The material of interest, ytterbium iron carbide (Yb3FeC4), has an ML-estimated linear expansion coefficient of 9.0 10⁻⁶/K. The ML-estimated linear thermal expansion coefficient of cesium sodium molybdenum oxide (CsNaMoO4) is 28.9 10⁻⁶/K.